Machine-learning estimates, not calculations

formula, symmetry, case, theory, result
zincite (zinc oxide), -, S–Lu complex (S_{O}–Lu_{Zn}), ML-estimated HSE06 hybrid DFT, pair binding energy (positive = bound) for Lu_{Zn}[+1] + S_{O}[0] → (Lu_{Zn}–S_{O})[+1] -0.22 eV
hexagonal gallium nitride, -, vacancy–Y complex (V_{Ga}–Y_{Ga}), ML-HSE06 hybrid DFT, pair binding energy (positive = bound) for Fermi energy at the conduction band edge 0.57 eV
α-germanium, -, N–Li complex (N_{i}–Li_{i}), ML-estimated HSE06 hybrid DFT, pair binding energy (positive = bound) for Li_{i}[+1] + N_{i}[−1] → (Li_{i}–N_{i})[0] 1.05 eV
cubic C (carbon), "Fd-3m, cubic", Na–Mo complex (Na_{i}–Mo_{C}), estimated HSE06 hybrid DFT, pair binding energy (positive = bound) for Mo_{C}[+1] + Na_{i}[+1] → (Mo_{C}–Na_{i})[+2] -0.28 eV
monoclinic ordered Hf0.5Zr0.5O2, "Pc, monoclinic", "Y–W complex (Y_{Zr}–W_{Zr}), long-range-ordered alloy", ML-HSE06 hybrid DFT, pair binding energy (positive = bound) for neutral defects 3.18 eV
monoclinic hafnium oxide, -, Mn–Ca complex (Mn_{Hf}–Ca_{Hf}), ML-HSE06 hybrid DFT, pair binding energy (positive = bound) for Fermi level at the host's own trapped hole's level 0.5 eV
alpha-alumina, "R-3c, rhombohedral", Zn–S complex (Zn_{Al}–S_{O}), ML-HSE06 hybrid DFT, pair binding energy (positive = bound) for Fermi energy at mid-gap 0.35 eV
4H-silicon carbide, -, Cl–As complex (Cl_{i}–As_{C}), ML-estimated HSE06 hybrid DFT, pair binding energy (positive = bound) for neutral defects 2.03 eV
beta-gallium oxide, -, O–Li complex (O_{i}–Li_{i}), surrogate HSE06 hybrid DFT, pair binding energy (positive = bound) for Li_{i}[+1] + O_{i}[0] → (Li_{i}–O_{i})[+1] 0.31 eV